Estimates for ideal, clean interfaces

At the surrogate r2SCAN+rVV10 level, the Sr3P2O8(0001) [R-3m]/SmSF(001) [P4/nmm] interface shows an ideal work of separation (W_sep) of 0.4 J m⁻².

According to surrogate r2SCAN+rVV10, Tl(0001) on AlF3(10−10) (rhombohedral trifluoride structure) (remark: this method failed a lab check: a work of adhesion's change between two substrates) has a separation work of 0.3 J m⁻².

At the surrogate r2SCAN+rVV10 level, the PtCoO2(01-12) [R-3m]/SrN6(011) [Fddd] interface (remark: this method failed a lab check: work of separation) shows an ideal work of separation (W_sep) of 1 J m⁻².

At the surrogate r2SCAN+rVV10 level, the In4Se3(100) [Pnnm]/SrTiO3(100) [Pm-3m] interface shows an ideal work of separation (W_sep) of 0.9 J m⁻².

According to surrogate r2SCAN+rVV10, the ScPt3(111) [Pm-3m]/Ti(10-11) [P63/mmc] interface has an ideal work of separation (W_sep) of 4.8 J m⁻².

At the surrogate r2SCAN+rVV10 level, the YZn(100) [Pm-3m]/CuScO2(11-20) [P63/mmc] interface (remark: this method failed a lab check: work of separation) shows an ideal work of separation (W_sep) of 1.9 J m⁻².

At the surrogate r2SCAN+rVV10 level, La(001) bonded to HfO2(101) (tetragonal zirconia structure) (remark: this method failed a lab check: a work of adhesion's change between two substrates) shows a separation work of 1.4 J m⁻².

According to surrogate r2SCAN+rVV10, the Ni3P(110) [I-4]/Ni(111) [Fm-3m] interface has an ideal work of separation (W_sep) of 3.6 J m⁻².

At the surrogate r2SCAN+rVV10 level, the CuI(10-10) [P63mc]/GeS2(001) [P21/c] interface shows an ideal work of separation (W_sep) of 0.2 J m⁻².

At the surrogate r2SCAN+rVV10 level, the HfTe5(021) [Cmcm]/Fe(110) [Im-3m] interface shows an ideal work of separation (W_sep) of 1.8 J m⁻².

At the surrogate r2SCAN+rVV10 level, the Ta2N(0001) [P-31m]/HgCdTe2(001) [P-4m2] [zincblende (100)] interface (remark: this method failed a lab check: work of separation) shows an ideal work of separation (W_sep) of 2.3 J m⁻².

According to surrogate r2SCAN+rVV10, the VFeSb(110) [F-43m]/Ba2CaWO6(112) [I4/m] interface has an ideal work of separation (W_sep) of 1.9 J m⁻².